Values estimated by a neural network for materials that may not exist (not calculations):

Crystal	Space group	System	Functional	Half the trace of the surface stress tensor (tensile positive) [N/m]
LaAgTe2 (100) surface	P-42_1m	-	ML-r2SCAN+rVV10	0.42
LaFe2SiC	Cmcm	(100) surface	ML-r2SCAN meta-GGA	0.94
Ba3TaAl2 (101) surface	P-1	-	ML-r2SCAN meta-GGA	0.46
TiO2 (001) surface	Pbcn	-	ML-r2SCAN meta-GGA	0.31